compound, functional, remark, result
F-43m BP(110) on I-42m Zr3GeO8(001), ML-r2SCAN+rVV10 with HSE06 band edges, -, hole barrier from BP into Zr₃GeO₈ 3.62 eV
"Ag₃PO₄ (110) on a SnO₂ (100) substrate, lattice match 2", ML-r2SCAN+rVV10 with HSE06 band edges, -, hole barrier from Ag₃PO₄ into SnO₂ 1.79 eV
"CaIn₂P₂ (101̄0) on a ferroelectric orthorhombic HfO₂ (110) substrate, lattice match 3", ML-r2SCAN+rVV10 with HSE06 band edges, -, hole barrier from CaIn₂P₂ into HfO₂ 4.49 eV
Sr₃Sn₂O₇ (100) on a cubic HfO₂ (111) substrate, ML-r2SCAN+rVV10 with HSE06 band edges, -, hole barrier from Sr₃Sn₂O₇ into HfO₂ 0.25 eV
"HgF₂ (111) on a Ca₃Ti₂O₇ (100) substrate, lattice match 2", ML-r2SCAN+rVV10 with HSE06 band edges, -, hole barrier from HgF₂ into Ca₃Ti₂O₇ -1.11 eV
"R-3m Bi2Te3(0001) on Fd-3m C(111), fit 2", ML-r2SCAN+rVV10 with HSE06 band edges, -, hole barrier from Bi₂Te₃ into C 0.90 eV
"P42/nmc HfO2(001) on Pm-3m TlCl(110), fit 2", ML-r2SCAN+rVV10 with HSE06 band edges, -, hole barrier from HfO₂ into TlCl -2.01 eV
R-3c AlF3(0001) on Pnnm CaCl2(100), ML-r2SCAN+rVV10 with HSE06 band edges, -, hole barrier from AlF₃ into CaCl₂ -3.60 eV
P-3m1 PtS2(0001) on Pm-3m K3AuO(110), ML-r2SCAN+rVV10 with HSE06 band edges, -, hole barrier from PtS₂ into K₃AuO -0.38 eV
Ba₃P₁₄ (101̄) on a Nb₂O₅ (100) substrate, ML-r2SCAN+rVV10 with HSE06 band edges, -, hole barrier from Ba₃P₁₄ into Nb₂O₅ 2.84 eV
"Pnnm FeSe2(101) on Fd-3m Si(111), fit 2", ML-r2SCAN+rVV10 with HSE06 band edges, -, hole barrier from FeSe₂ into Si -0.30 eV
MgAl₂Se₄ (0001) on a ScAlN₂ (010) [wurtzite (10-10)] substrate, ML-r2SCAN+rVV10 with HSE06 band edges, -, hole barrier from MgAl₂Se₄ into ScAlN₂ -0.78 eV
Ho₂O₂Se (011̄1) on a GdTaO₄ (001) substrate, ML-r2SCAN+rVV10 with HSE06 band edges, 4f levels left out, hole barrier from Ho₂O₂Se into GdTaO₄ 2.88 eV
SrSiO₃ (111̄) on a CsS (011) substrate, ML-r2SCAN+rVV10 with HSE06 band edges, -, hole barrier from SrSiO₃ into CsS -3.27 eV
CaF₂ (111) on an YVO₄ (100) substrate, ML-r2SCAN+rVV10 with HSE06 band edges, -, hole barrier from CaF₂ into YVO₄ -1.60 eV
P3m1 CuScS2(11-20) on P-4m2 CdZnTe2(112) [zincblende (110)], ML-r2SCAN+rVV10 with HSE06 band edges, -, hole barrier from CuScS₂ into CdZnTe₂ -0.20 eV